Estimated by a model fitted to DFT

| Formula | Method | Remark | Work of separation [J m⁻²] |
|---|---|---|---|
| orthorhombic IrGe (001)/orthorhombic YGe3 (010) interface | estimated r2SCAN+rVV10 | - | 2.75 |
| cubic FeCo (110)/trigonal Sb2Te (0001) interface | estimated r2SCAN+rVV10 | - | 1.7 |
| cubic Y2C3 (100)/tetragonal W2B (001) interface | estimated r2SCAN+rVV10 | - | 3.79 |
| cubic NdCd (111)/tetragonal MnGa (001) interface | estimated r2SCAN+rVV10 | - | 2.62 |
| tetragonal NbP (001)/tetragonal Pr2O2Te (103) interface | estimated r2SCAN+rVV10 | this method failed a lab check: work of separation | 2.11 |
| cubic Na (111)/tetragonal ZrH2 (101) interface | estimated r2SCAN+rVV10 | - | 0.72 |
| Im-3m Ta(110) on I41/amd YVO4(110) | estimated r2SCAN+rVV10 | this method failed a lab check: work of separation | 2.2 |
| tetragonal TaRu (101)/orthorhombic TaNi3 (100) interface | estimated r2SCAN+rVV10 | - | 5.05 |
| Pb (111) coating on Sn-terminated Ti2SnC (0001) (211 MAX type) | estimated r2SCAN+rVV10 | this method has passed no lab check, and failed one on pairs that react | 1.14 |
| tetragonal Ta2Se (001)/cubic YNi2 (100) interface | estimated r2SCAN+rVV10 | - | 1.48 |
| cubic Po (100)/orthorhombic Pd7Se4 (110) interface | estimated r2SCAN+rVV10 | - | 1.31 |
| P6/mmm NdGa2(10-11) on P63/mmc Mo2GaC(0001) | estimated r2SCAN+rVV10 | - | 3.65 |